Values estimated by a neural network for real and hypothetical materials (not first-principles results):

Task: estimate the ML-r2SCAN+rVV10 result for LiTlI4 (I-4) (at 300 K).
Answer: isotopically pure lattice thermal conductivity 0.36 W/(m K)

Q: What does ML-r2SCAN meta-GGA give for Y2Ni3PtIn2 (#156)?
A: The plasma energy in r2SCAN is 4.48 eV.

Q: What does ML-r2SCAN+U and HSE06 give for K2VO(P2O7) (#19)?
A: The electronic permittivity is 2.43.

Q: What does ML-HSE06+SOC give for Mg0.1875Zn0.8125O/In0.0625Al0.625Ga0.3125N on AlN(0001) (remark: this method failed a lab check)?
A: The hole barrier from the first layer into the second is 0.34 eV.

Task: estimate the ML-r2SCAN meta-GGA result for Mg3GdTe4 (#166).
Answer: estimated band gap 0.00 eV

Q: What does ML-r2SCAN+rVV10 give for the Pd2FeCl10 bilayer (remark: this method failed a lab check)?
A: The work of separation is 0.244 J/m².

Q: What does ML-r2SCAN+rVV10 with HSE06 band edges give for an Ag3Sn(100)/BeTe(100) Schottky contact (remark: this method failed a lab check)?
A: The electron barrier is 1.80 eV.

Task: estimate the ML-r2SCAN meta-GGA result for Mg4CuSi10O25 (#13).
Answer: electronic permittivity by r2SCAN 2.53

Q: What does ML-r2SCAN meta-GGA give for non-crystalline Nb–Cu–O–H (35 at.% Nb, 19 at.% Cu, 12 at.% O and 34 at.% H, ρ = 2.318 g/cm³) (remark: a learned potential made the glass)?
A: The static dielectric constant is 17.2.

Task: estimate the ML-r2SCAN meta-GGA result for non-crystalline TaSiLaOx (Ta:Si:La = 56:33:11) (remark: a learned potential made the glass).
Answer: formation energy -3.03 eV/atom

Q: What does ML-PBEsol+SOC give for Si7Sn2Ir (#229)?
A: The phonon-limited resistivity at 300 K is 41.4 μΩ cm.

Q: What does ML-r2SCAN+rVV10 give for Zr3AlN(010) grown on CuScS2(11-20) (remark: this method failed a lab check)?
A: The work of separation is 2.53 J/m².

Q: What does ML-HSE06+SOC give for the InGaP (In content 50%)/In0.125Al0.6875Ga0.1875P interface, coherently strained to (110)-oriented InP (remark: this method failed a lab check)?
A: The electron barrier from the first layer into the second is 0.15 eV.

Task: estimate the ML-r2SCAN meta-GGA result for amorphous Ge91Y9 oxide (remark: a learned potential made the glass).
Answer: estimated gap with tail states 3.66 eV

Q: What does an ML model of a dielectric-dependent hybrid+SOC give for the β-AlGaO3/β-(Al0.75In0.25)2O3 interface, coherently strained to (010)-oriented β-Al1.5In0.25Ga0.25O3 (remark: this method failed a lab check)?
A: The electron barrier from the first layer into the second is -0.37 eV.

Q: What does ML-r2SCAN meta-GGA give for the (010) surface of Bi3Mo4O16 (Cc)?
A: The adsorption energy of H by r2SCAN is -0.76 eV.

Q: What does ML-r2SCAN+rVV10 give for non-crystalline ZrZnTeOx (Zr:Zn:Te = 52:33:15) (remark: a learned potential made the glass)?
A: The density is 5.51 g/cm³.

Task: estimate the ML-r2SCAN with HSE06's shift result for non-crystalline AlTiCaOx (Al:Ti:Ca = 53:33:14) (remark: a learned potential made the glass; this method failed a lab check).
Answer: estimated Tauc gap 4.46 eV

Q: What does ML-r2SCAN+rVV10 give for YScSb2Te3Se3 (#11)?
A: The electron effective mass is 0.47 electron masses.

Task: estimate the ML-PBEsol+SOC result for Y2Ir2In (#71).
Answer: phonon-limited resistivity at 300 K 47 μΩ cm

Q: What does ML-r2SCAN+rVV10 give for amorphous Sn21Sb12Te67 (remark: a learned potential made the glass)?
A: The density is 5.98 g/cm³.

Q: What does ML-r2SCAN meta-GGA give for the NpOCl(01-12) surface (#166)?
A: The surface energy is 0.45 J/m².

Task: estimate the ML-r2SCAN+rVV10 with HSE06 band edges result for the Mg3Sb2(10-11)/MgO2H2(0001) heterojunction.
Answer: valence offset (film less substrate) 4.64 eV

Task: estimate the ML-r2SCAN meta-GGA result for a-Mo–Hf–Y (55 at.% Mo, 29 at.% Hf and 16 at.% Y) (remark: a learned potential made the glass).
Answer: density 9.96 g/cm³